1. Ba2Y3Mo2S4O20 (space group Fdd2): ML-DFT-HSE06 largest site-resolved magnetic moment 1.7 μB
2. Nb6FeRu5 (space group C2/m): ML-DFT-r2SCAN Im(ε) at 633 nm 36
3. BaMn4O8 (space group C2/m), at 300 K: ML-r²SCAN+U coherence contribution to lattice thermal conductivity in percent 3
4. Mg4CdS5 (space group P3m1): ML-r²SCAN+rVV10 and r²SCAN highest thickness coupling coefficient k_t² 5.7 %
5. Sr3GeBr8 (space group I4/mmm): ML-r²SCAN+rVV10 m* of holes parallel to the (001) plane 1.1 m0
6. Ba2Pd4AuIn3 (space group P-4m2): ML-DFT-r2SCAN cohesive energy per atom 3.7 eV/atom
7. Rb3NbF8 (space group P63mc): ML-r²SCAN shifted to the HSE06 gap constringence 67
8. Cd2In2AsPSe2 (space group Pm), at 300 K: ML-DFT-r2SCAN κL,c 5 W/mK
9. CaYCr2O6 (space group Pmn21): ML-r²SCAN+U minimum lattice thermal conductivity κ_min 1.9 W/mK
10. Zn9In3Ga2 (space group Pmma): ML-DFT-r2SCAN reflectance at 550 nm 85 %
11. Sn3HfAu4 (space group R-3m): ML-DFT-r2SCAN Im(ε) at 633 nm 25
12. GeI2Br (space group C2/m), at 300 K: ML-r²SCAN+rVV10 κL 0.4 W/mK
13. Zr5Ti (space group Cmmm): ML-DFT-r2SCAN B/G ratio 2.6
14. MgMoGa2 (space group Cmcm): ML-DFT-r2SCAN speed of sound (transverse waves) 3.2 km/s
15. Zr3Ni2Tl2 (space group Cmmm): ML-DFT-r2SCAN abs(P(EF)) 2 %
16. Sr2Si5N8 (space group Pmn21): ML-DFT-r2SCAN frequency of the strongest IR mode 846 cm⁻¹